| Crystal | Functional | Work of adhesion W_adh for rigid separation [J m⁻²] |
|---|---|---|
| Zn (0001)/Sb₂Te₃ monolayer junction | ML-r²SCAN+rVV10 | 0.49 |
| TiC (100)/h-BN monolayer junction | ML-r²SCAN+rVV10 | 0.40 |
| Hf (101̄0)/WSSe monolayer (S side down) junction | ML-r²SCAN+rVV10 | 3.25 |
| monolayer Sb2Te3 on TiN(110) | ML-r²SCAN+rVV10 | 1.62 |
| NiSi₂ (110)/InSe monolayer junction | ML-r²SCAN+rVV10 | 0.33 |
| VTe₂/WS₂ monolayer junction | ML-r²SCAN+rVV10 | 0.29 |
| Sb (011̄2)/WSSe monolayer (Se side down) junction | ML-r²SCAN+rVV10 | 0.35 |
| Ga (010)/Bi₂Se₃ monolayer junction | ML-r²SCAN+rVV10 | 1.00 |
| Td-WTe₂/α-In₂Se₃ monolayer (octahedral In down) junction | ML-r²SCAN+rVV10 | 0.27 |
| RuO₂ (110)/InSe monolayer junction | ML-r²SCAN+rVV10 | 0.35 |
| TaSe₂/HfSe₂ monolayer junction | ML-r²SCAN+rVV10 | 0.26 |
| In (001)/PtSe₂ monolayer junction | ML-r²SCAN+rVV10 | 0.51 |
| monolayer HfSe2 on RuO2(110) | ML-r²SCAN+rVV10 | 0.32 |
| ZrSiS/SnS₂ monolayer junction | ML-r²SCAN+rVV10 | 0.24 |
| Rh (111)/WSSe monolayer (S side down) junction | ML-r²SCAN+rVV10 | 1.43 |
| monolayer α-In2Se3 (tetrahedral In down) on ZrTe2 | ML-r²SCAN+rVV10 | 0.26 |